Surrogate-model predictions

A nearest-neighbor pair of a Fe_Ga substitution and F substituting for As in zinc-blende GaAs (space group F-43m) was studied in estimated HSE06, where its energy gain upon F_As(0) + Fe_Ga(-1) → F_As–Fe_Ga(-1) equals 0.7 eV.

Interstitial Cr with charge +2 in 3C-SiC was studied in ML-r2SCAN, where its migration energy equals 3.31 eV.

Te on O's site next to interstitial K in bixbyite In2O3 was studied in estimated HSE06 (remark: shallow levels aren't counted), where its transition level above valence band (+3/+1) equals 1.01 eV.

Within surrogate HSE06, the P_Si-Co_i complex in c-Si is found to have a Fermi-level-dependent binding energy at the conduction band's bottom of 0.24 eV.

Interstitial Li with charge +1 in InGaAs2 (ordered zinc-blende) was studied in estimated HSE06, where its migration barrier equals 0.49 eV.

Interstitial boron diffusion in Ir (space group Fm-3m) (fcc) was studied in ML-predicted r2SCAN, where its activation energy for migration equals 1.38 eV.

Within ML-predicted HSE06, an Ag_Cd substitution paired with Y on the Cd site in zinc-blende CdTe is found to have a complex binding energy, Ag_Cd(-1) + Y_Cd(+1) → Ag_Cd–Y_Cd(0) of 0.3 eV.

Within ML-estimated HSE06, the first-neighbour pair formed by the O_i defect and Be occupying one Al site in α-Al2O3 (space group R-3c) is found to have a binding energy associated with Be_Al(+1) + O_i(+1) → Be_Al–O_i(+2) of 1.21 eV.